# Output of a DFT surrogate for possibly hypothetical materials (not simulated directly)

amorphous Ti62Nb22Mg9Ga7 oxide by ML-r²SCAN+rVV10 (remark: a learned potential made the glass) → density 4.17 g/cm³
Mo (110)/Na2O (110) (antifluorite structure) stack by ML-r²SCAN+rVV10 with HSE06 band edges → electron barrier 0.11 eV
monoclinic niobium iron oxide (Nb2FeO6) [C2/m, #12], point defect Nb(i), in the growth that favours it most by ML-r²SCAN+rVV10 with HSE06 band edges (remark: further charges may be stable) → formation energy with Fermi level in mid gap 3.63 eV
amorphous Al2O3-doped Li2O (20 mol% Al2O3) by ML-r²SCAN+rVV10 (remark: a learned potential made the glass) → Young's modulus 84 GPa
β-Al1.5In0.25Ga0.25O3/β-Al0.75In0.5Ga0.75O3 interface, strained to β-Al1.25In0.25Ga0.5O3 (001) by an ML model of a dielectric-dependent hybrid with spin–orbit coupling (remark: this method failed a lab check) → electron barrier from the first layer into the second -0.87 eV
orthorhombic lanthanum palladium selenide (La2PdSe3) [Pnma, #62] by ML-DD-r²SCANH with spin-orbit coupling → predicted band gap 1.10 eV
monoclinic GdAl3(BO3)4 (GdAB) [C2, #5], (001) slab, from the bulk band edges by ML-r2SCAN → ionization energy 7.50 eV
BL AgTe by ML-r²SCAN+rVV10 (remark: this method failed a lab check) → work of separation 0.366 J/m²
orthorhombic BaSnF4 (barium tin tetrafluoride) [Cmc21, #36], at 300 K by ML-r²SCAN+U → isotopically pure lattice thermal conductivity 0.92 W/(m K)
orthorhombic zirconium silicide (Zr2Si3) [Pmma, #51], (110) slab by ML-RPBE → adsorption energy of N by RPBE -1.16 eV
trigonal calcium tantalum oxide (Ca4Ta2O9) [P-3c1, #165], point defect V(O), in the growth that favours it most by ML-r²SCAN with HSE06 band edges (remark: further charges may be stable) → formation energy with Fermi level in mid gap 0.37 eV
cubic Nb (100)/rhombohedral CaCN2 (01-12) by ML-r²SCAN+rVV10 (remark: this method failed a lab check) → work of separation 1.10 J/m²
triclinic cerium molybdenum calcium carbide (Ce4Mo4Ca7C3) [P-1, #2] by ML-r2SCAN → plasma frequency 1.52 eV
CdS0.9375Te0.0625/GaP0.5Sb0.5 on Ge(001) by ML-HSE06 with spin–orbit coupling (remark: this method failed a lab check) → hole barrier from the first layer into the second -1.34 eV
InxGa1−xP (x = 0.625)/AlSb interface, strained to InP (001) by ML-HSE06 with spin–orbit coupling (remark: this method failed a lab check) → hole barrier from the first layer into the second -0.74 eV
Tl2NpTe3 [C2/m] by ML-r²SCAN+rVV10 → bulk modulus 29.2 GPa
orthorhombic HfGeSe3(001) surface [Pnma, #62] by ML-r2SCAN → ionization energy 5.44 eV
FeZn4 [I4/m] by ML-r2SCAN → plasma frequency 4.36 eV
amorphous Ga2O3-doped BaO (19 mol% Ga2O3) by ML-r²SCAN+rVV10 (remark: a learned potential made the glass) → formation energy -2.69 eV/atom
film of Mg2Er on AlN (000-1) by ML-r²SCAN with HSE06 band edges (remark: this method failed a lab check; 4f levels left out) → electron barrier 1.73 eV
monoclinic palladium telluride (Pd5Te4) [C2/m, #12] by ML-r2SCAN → mean linear thermal expansion at 300 K 14.2 ppm/K
cubic Pd-Zn compound PdZn(210) surface [Pm-3m, #221] by ML-BEEF-vdW, on RPBE's structures → adsorption energy of H by BEEF-vdW -0.11 eV
amorphous Sn69Au31 oxide by ML-r²SCAN+rVV10 (remark: a learned potential made the glass) → Young's modulus 103 GPa
orthorhombic Mn-Rh compound Mn3Rh5 [Pnnm, #58] by ML-r2SCAN → shear modulus 96 GPa